# ML estimates for materials that may not exist (not simulated directly)

La2Nd2MnCo4Pt8 (R3m)
functional: ML-r²SCAN
ΔHf: -0.75 eV atom⁻¹